Sc2PtCuSb2 (P-6m2) was studied in ML-DFT (r2SCAN), where its ρ(300 K) equals 42.5 uOhm cm.
the a-B₂Ba₂O₅–GaN interface was studied in ML-r²SCAN with hybrid band edges (remark: a learned potential made the glass; this method failed a lab check), where its conduction-edge offset (barrier for electrons) equals 2.01 eV.
Within ML-DFT (r2SCAN), SrCaFeRuO₆ (#4) is found to have a B_0 of 175 GPa.
NH₄LiGe₂Cl₆ (#7) was studied in ML-r²SCAN+rVV10, where its formation energy from the elements equals -1.02 eV/atom.
Within ML-r²SCAN with HSE06's shift, amorphous In–La–Ge–Se (21 at.% In, 7 at.% La, 29 at.% Ge and 43 at.% Se) (remark: a learned potential made the glass; this method failed a lab check) is found to have an estimated band gap energy by the Tauc method of 0.75 eV.
Within ML-DFT (r2SCAN), Ba₄BiFeO₈ (#65) is found to have a shear modulus of 49 GPa.
V_La in lanthanum magnesium titanate (#148) was studied in ML-hybrid DFT (HSE06) (remark: further charges may be stable), where its (-/0) thermodynamic transition level above the valence band edge equals 0.92 eV.
Within ML-r²SCAN+U, SrHfSiO5 (Imm2) is found to have a B_0 of 118 GPa.
Neutral V_Dy in SrDyPd₄Al₂ (#187) (Dy-rich chemical potentials) was studied in ML-DFT (r2SCAN), where its formation enthalpy equals 3.92 eV.
Within an ML model of the bands' velocities (r²SCAN, with PBEsol's spin-orbit correction), MnSnGe₂C (#63) is found to have a plasma energy ħω_p (r2SCAN) of 3.29 eV.
Within ML-DFT (r2SCAN), a (110)-oriented surface of CuHg₂BaO₄ (#13) is found to have an ionization energy of 4.56 eV.
Within ML-DFT (r2SCAN), a (010)-oriented surface of Rb₂Mg₅P₄ (#63) is found to have a γ_surf of 0.45 J/m².
A neutral Mg vacancy in Y2MgTe4 (Fd-3m) (Mg-rich) was studied in ML-r²SCAN+rVV10, where its formation enthalpy equals 3.96 eV.
Within ML-r²SCAN+rVV10 with HSE06 band edges, TmTl(100) [Pm-3m]/Sb₂Te₃(0001) [R-3m] (remark: this method failed a lab check; 4f levels left out) is found to have an electron injection barrier of -0.13 eV.
Within ML-DFT (r2SCAN), a (211)-oriented surface of Ga₈FePd₈Pt (#25) is found to have an E_vac − E_F of 4.68 eV.
Within ML-DFT (r2SCAN), Fe3Ni3Pd2 (Pmmm) is found to have a plasma frequency of 5.94 eV.